Crystal, Space group, Functional, Debye temperature ΘD based on the mean phonon frequency ⟨ω⟩ [K]
Ag7 Fe9 Ga6 La1, "I4/mmm, No. 139", ML-r²SCAN, 284